Formula & Symmetry & Case & Theory & Remark & Transition level ε(+1/0) measured from the VBM [eV] \\
\hline
Rb$_2$NpO$_2$Cl$_4$ & C2/m & vacant O site (Va$_\text{O}$) & ML-r²SCAN+rVV10 with HSE06 band edges & further charges may be stable & 1.85 \\